| formula | functional | remark | result |
|---|---|---|---|
| GaP0.0625As0.9375/ZnS0.0625Se0.375Te0.5625 heterojunction, strained to GaAs (001) | ML-HSE06+SOC | this method failed a lab check | valence-band edge of GaAs0.9375P0.0625 above that of ZnS0.0625Se0.375Te0.5625 0.08 eV |
| Al0.5In0.5As/Al0.6875In0.3125As heterojunction, strained to Al0.1875Ga0.8125P (110) | ML-HSE06+SOC | this method failed a lab check | valence-band edge of In0.5Al0.5As above that of In0.3125Al0.6875As 0.15 eV |
| Ge/Ge0.625Si0.375 heterojunction, strained to Si0.125Ge0.875 (001) | ML-HSE06+SOC | this method failed a lab check | valence-band edge of Ge above that of Si0.375Ge0.625 0.27 eV |
| Mg0.25Cd0.75S/Ge heterojunction, strained to InP (001) | ML-HSE06+SOC | this method failed a lab check | valence-band edge of Cd0.75Mg0.25S above that of Ge -2.10 eV |
| Al0.625Ga0.375Sb/In0.5625Ga0.4375As0.1875Sb0.8125 on GaSb(001) | ML-HSE06+SOC | this method failed a lab check | valence-band edge of Al0.625Ga0.375Sb above that of In0.5625Ga0.4375As0.1875Sb0.8125 -0.31 eV |
| Ga0.625Al0.375As/Al0.4375Ga0.5625As0.5P0.5 heterojunction, strained to InP (001) | ML-HSE06+SOC | this method failed a lab check | valence-band edge of Al0.375Ga0.625As above that of Al0.4375Ga0.5625As0.5P0.5 0.14 eV |
| Si0.90625Ge0.0625Sn0.03125/Sn0.0625Si0.9375 heterojunction, strained to Ge (110) | ML-HSE06+SOC | this method failed a lab check | valence-band edge of Si0.90625Ge0.0625Sn0.03125 above that of Si0.9375Sn0.0625 -0.01 eV |
| In0.25Ga0.75As0.1875Sb0.8125/InSb heterojunction, strained to In0.8125Al0.1875Sb (001) | ML-HSE06+SOC | this method failed a lab check | valence-band edge of In0.25Ga0.75As0.1875Sb0.8125 above that of InSb 0.13 eV |
| GaSb0.875As0.125/In0.6875Al0.0625Ga0.25As0.75Sb0.25 heterojunction, strained to GaSb (001) | ML-HSE06+SOC | this method failed a lab check | valence-band edge of GaAs0.125Sb0.875 above that of In0.6875Al0.0625Ga0.25As0.75Sb0.25 0.34 eV |
| Hg0.0625Cd0.9375S0.3125Se0.5Te0.1875/In0.25Al0.75As0.25Sb0.75 heterojunction, strained to GaSb (001) | ML-HSE06+SOC | this method failed a lab check | valence-band edge of Hg0.0625Cd0.9375S0.3125Se0.5Te0.1875 above that of In0.25Al0.75As0.25Sb0.75 -0.90 eV |
| MgSe/In0.1875Al0.8125As0.4375Sb0.5625 heterojunction, strained to GaSb (110) | ML-HSE06+SOC | this method failed a lab check | valence-band edge of MgSe above that of In0.1875Al0.8125As0.4375Sb0.5625 -2.04 eV |
| Zn0.75Mg0.25Te/GaAs0.5625Sb0.4375 on InAs(001) | ML-HSE06+SOC | this method failed a lab check | valence-band edge of Zn0.75Mg0.25Te above that of GaAs0.5625Sb0.4375 -0.72 eV |
| Al0.9375Ga0.0625As0.375P0.625/Ga0.125Al0.875As heterojunction, strained to GaAs (001) | ML-HSE06+SOC | this method failed a lab check | valence-band edge of Al0.9375Ga0.0625As0.375P0.625 above that of Al0.875Ga0.125As -0.24 eV |
| Si0.09375Ge0.90625/AlAs0.5625P0.4375 on GaAs(110) | ML-HSE06+SOC | this method failed a lab check | valence-band edge of Si0.09375Ge0.90625 above that of AlAs0.5625P0.4375 1.36 eV |
| AlP0.125Sb0.875/Al0.8125Ga0.1875As0.1875Sb0.8125 on GaSb(001) | ML-HSE06+SOC | this method failed a lab check | valence-band edge of AlP0.125Sb0.875 above that of Al0.8125Ga0.1875As0.1875Sb0.8125 -0.08 eV |
| AlAs0.25P0.3125Sb0.4375/Al0.5Ga0.5As0.625Sb0.375 heterojunction, strained to InP (001) | ML-HSE06+SOC | this method failed a lab check | valence-band edge of AlAs0.25P0.3125Sb0.4375 above that of Al0.5Ga0.5As0.625Sb0.375 -0.27 eV |